Machine-learning estimates, not calculations

[estimated r2SCAN+rVV10] hexagonal Ti(0001)/C15 ZrW2(111) interface: work of separation = 5.7 J/m²
[estimated r2SCAN+rVV10] Ba(110) on In2O3(110) (bixbyite structure) (remark: this method failed a lab check: a work of adhesion's change between two substrates): work of separation = 2.4 J/m²
[estimated r2SCAN+rVV10] cubic LaS(100)/cubic YZn(100) interface: work of separation = 1.4 J/m²
[estimated r2SCAN+rVV10] hexagonal Ti(0001)/rhombohedral LiRhO2(10-14) interface (remark: this method failed a lab check: work of separation): work of separation = 5.8 J/m²
[estimated r2SCAN+rVV10] rhombohedral KHoS2(0001)/cubic AlAs(111)A interface: work of separation = 0.3 J/m²
[estimated r2SCAN+rVV10] hexagonal WN(10-10)/cubic GaAs(100) interface (remark: this method failed a lab check: work of separation): work of separation = 0.8 J/m²
[estimated r2SCAN+rVV10] Sr(111)–Ti-ended tetragonal perovskite-type PbTiO3(100) interface (remark: this method failed a lab check: a work of adhesion's change between two substrates): work of separation = 2.3 J/m²
[estimated r2SCAN+rVV10] L12 Ni3Si(111)/trigonal Ti6O(0001) interface: work of separation = 5.3 J/m²
[estimated r2SCAN+rVV10] CuZn(110)–orthorhombic perovskite-type LaInO3(100) interface (remark: this method failed a lab check: a work of adhesion's change between two substrates): work of separation = 1.2 J/m²
[estimated r2SCAN+rVV10] cubic Ba3SnO(100)/tetragonal Ba2ZnN2(001) interface (remark: this method failed a lab check: work of separation): work of separation = 1 J/m²
[estimated r2SCAN+rVV10] L10 MnPt(001)/tetragonal Ta2B(001) interface: work of separation = 4.9 J/m²
[estimated r2SCAN+rVV10] tetragonal NbAs(101)/cubic VH2(111) interface: work of separation = 2.1 J/m²
[estimated r2SCAN+rVV10] β-Ta2N(10-10)/orthorhombic Y3Ge5(011) interface: work of separation = 3 J/m²
[estimated r2SCAN+rVV10] tetragonal YSi2(001)/orthorhombic CaAg(111) interface: work of separation = 1.8 J/m²
[estimated r2SCAN+rVV10] Pm-3m YPd3(100) on P-4m2 CdZnTe2(001) [zincblende (100)] (remark: this method failed a lab check: work of separation): work of separation = 1.6 J/m²
[estimated r2SCAN+rVV10] L12 HfIr3(110)/tetragonal AlGaAs2(001) [zincblende (100)] interface (remark: this method failed a lab check: work of separation): work of separation = 3 J/m²
[estimated r2SCAN+rVV10] P6322 Ni3N(11-21) on R-3m TlBiS2(0001) (remark: this method failed a lab check: work of separation): work of separation = 0.9 J/m²
[estimated r2SCAN+rVV10] P41212 Ti5Si4(100) on Fm-3m Co2FeAl(111): work of separation = 4.7 J/m²
[estimated r2SCAN+rVV10] Cu3Au(111) on N-ended Ti3AlN(001) (antiperovskite structure) (remark: this method has passed no lab check, and failed one on pairs that react): work of separation = 2.7 J/m²
[estimated r2SCAN+rVV10] tetragonal VNi3(001)/tetragonal NbPd3(101) interface: work of separation = 4.7 J/m²
[estimated r2SCAN+rVV10] B2 HoRh(110)/cubic SrHg(111) interface: work of separation = 1.8 J/m²
[estimated r2SCAN+rVV10] Ni(001)–tugarinovite-type MoO2(−101) interface (remark: this method has passed no lab check, and failed one on pairs that react): work of separation = 2.2 J/m²
[estimated r2SCAN+rVV10] orthorhombic Pd3B(110)/P-AuBr(001) interface (remark: this method failed a lab check: work of separation): work of separation = 0.7 J/m²
[estimated r2SCAN+rVV10] orthorhombic V3B4(001)/cubic NbO(100) interface: work of separation = 6.8 J/m²